Machine-learning estimates, not calculations

zinc-blende GaP (F-43m), O on P's site next to Sc on Ga's site; ML-hybrid DFT (HSE06); binding energy (positive if they attract) (O_P(+1) + Sc_Ga(0) → O_P–Sc_Ga(+1)) 0.74 eV
GaN (gallium mononitride), interstitial Mn atom complexed with an interstitial Li atom; ML-hybrid DFT (HSE06); binding energy (positive if they attract) (Fermi level at mid-gap) -0.19 eV
AlN (aluminium nitride), Mn dopant on an Al site complexed with a Li dopant on an Al site; ML-predicted hybrid DFT (HSE06); binding energy (positive if they attract) (Li_Al(-1) + Mn_Al(0) → Li_Al–Mn_Al(-1)) 0.96 eV
ferroelectric orthorhombic hafnium(IV) oxide, interstitial Cr atom complexed with a Li dopant on a Hf site; surrogate hybrid DFT (HSE06); binding energy (positive if they attract) (Li_Hf(-3) + Cr_i(+2) → Li_Hf–Cr_i(-1)) 2.55 eV
HfZrO₄ (hafnium zirconate) (Pc), interstitial Mn atom complexed with an In dopant on a Hf site, an ordered alloy; ML-estimated hybrid DFT (HSE06); binding energy (positive if they attract) (Fermi level at the host's own trapped hole's level) 0.79 eV
tetragonal SrTiO3 (I4/mcm), Lu on Sr's site next to N on O's site; surrogate hybrid DFT (HSE06); binding energy (positive if they attract) (Fermi level at the conduction band's bottom) -0.03 eV
β-trisilicon tetranitride, interstitial Cr atom complexed with an O dopant on a N site; ML-estimated hybrid DFT (HSE06); binding energy (positive if they attract) (O_N(+1) + Cr_i(+2) → O_N–Cr_i(+3)) -1.64 eV
2H-MoS2 (P63/mmc), Fe on Mo's site next to P on Mo's site; ML-hybrid DFT (HSE06) (remark: shallow levels aren't counted); transition level below conduction band (0/-1) 1.12 eV
TiN (titanium(III) nitride), diffusion of the Ru(N)-Vac(N) complex; ML-DFT (r2SCAN); migration barrier 3.69 eV
ZnO (zinc monoxide), Ti dopant on a Zn site complexed with a Sr dopant on a Zn site; ML-hybrid DFT (HSE06); binding energy (positive if they attract) (Sr_Zn(0) + Ti_Zn(+2) → Sr_Zn–Ti_Zn(+2)) 0.17 eV
beta-Ga2O3 (C2/m), N on O's site next to Ta on Ga's site; estimated hybrid DFT (HSE06); binding energy (positive if they attract) (N_O(+2) + Ta_Ga(+2) → N_O–Ta_Ga(+4)) -1.71 eV
4H-SiC (P63mc), Al on C's site next to Ge on Si's site; surrogate hybrid DFT (HSE06); binding energy (positive if they attract) (Fermi level at the conduction band's bottom) -0.02 eV
SiGe (F4̄3m), S interstitial migration, ordered zinc-blende, q = -2; ML-estimated DFT (r2SCAN); migration barrier 1.25 eV
α-quartz silicon(IV) oxide (P3₂21), C dopant on an O site complexed with a Br dopant on an O site; ML-estimated hybrid DFT (HSE06); binding energy (positive if they attract) (Br_O(+1) + C_O(+2) → Br_O–C_O(+3)) -0.6 eV
InGaZnO₄ (indium gallium zinc oxide) (P2/m), interstitial Fe atom complexed with a La dopant on a Zn site, an ordered alloy; surrogate hybrid DFT (HSE06); binding energy (positive if they attract) (La_Zn(+1) + Fe_i(+3) → La_Zn–Fe_i(+4)) -1.16 eV
hafnon (hafnium(IV) silicate), interstitial Ni atom complexed with a Zn dopant on a Si site; ML-hybrid DFT (HSE06) (remark: shallow levels aren't counted); transition level above valence band (-1/-2) 4.56 eV
YOF (yttrium oxide fluoride) (R3̄m), Sb interstitial migration, rhombohedral, q = +5; ML-predicted DFT (r2SCAN); migration barrier 2.67 eV
ZnTe (zinc telluride), Ru interstitial migration, q = +2; ML-estimated DFT (r2SCAN); migration barrier 1.12 eV
m-zirconium(IV) oxide, F dopant on an O site complexed with an As dopant on a Zr site; ML-predicted hybrid DFT (HSE06); binding energy (positive if they attract) (As_Zr(-1) + F_O(+1) → As_Zr–F_O(0)) 0.45 eV
GaAs (gallium monoarsenide), As self-interstitial complexed with an Y dopant on a Ga site; surrogate hybrid DFT (HSE06); binding energy (positive if they attract) (Y_Ga(0) + As_i(0) → Y_Ga–As_i(0)) 0.29 eV
Al₂O₃ (aluminum(III) oxide) (C2/m), Cu interstitial migration, θ-phase, q = +2; surrogate DFT (r2SCAN); migration barrier 0.32 eV
BeO (beryllium monoxide) (P6₃mc), In interstitial migration, wurtzite, q = +3; surrogate hybrid DFT (HSE06); migration barrier 1.74 eV
SnO₂ (tin(IV) oxide) (P4₂/mnm), Zr interstitial migration, rutile, q = +2; estimated DFT (r2SCAN); migration barrier 1.62 eV
ZnS (F-43m), N migration by the vacancy mechanism, zinc-blende, on S's site, paired with a vacancy of S, charge +1; ML-predicted hybrid DFT (HSE06); migration barrier 1.95 eV
bixbyite diindium trioxide (Ia3̄), interstitial N atom complexed with a S dopant on an O site; ML-predicted hybrid DFT (HSE06); binding energy (positive if they attract) (S_O(+4) + N_i(+2) → S_O–N_i(+6)) -0.84 eV
GaSb (gallium(III) antimonide), diffusion of the C(Ga)-Vac(Ga) complex, q = 0; ML-DFT (r2SCAN); migration barrier 2.07 eV
hexagonal lanthanum sesquioxide (P3̄m1), Sc dopant on a La site complexed with an Al dopant on a La site; ML-predicted hybrid DFT (HSE06); binding energy (positive if they attract) (Fermi level at the conduction band's bottom) -0.24 eV
MgO (magnesium monoxide), Zn dopant on a Mg site complexed with a Ni dopant on a Mg site; ML-predicted hybrid DFT (HSE06); binding energy (positive if they attract) (Fermi level at the valence band's top) -0.63 eV
rutile GeO2 (P42/mnm), Mg on Ge's site next to Si on Ge's site; ML-predicted hybrid DFT (HSE06); binding energy (positive if they attract) (Mg_Ge(-1) + Si_Ge(0) → Mg_Ge–Si_Ge(-1)) 0.28 eV
CdTe (cadmium(II) telluride), interstitial Li atom complexed with a Te vacancy defect; ML-estimated hybrid DFT (HSE06); binding energy (positive if they attract) (between neutral defects) 0.34 eV
Ge (germanium), Ge self-interstitial complexed with a substitutional Sn dopant; ML-hybrid DFT (HSE06); binding energy (positive if they attract) (Fermi level at the conduction band's bottom) 0.07 eV
SnO (tin(II) oxide) (P4/nmm), Ge interstitial migration, tetragonal, q = +2; ML-hybrid DFT (HSE06); migration barrier 0.96 eV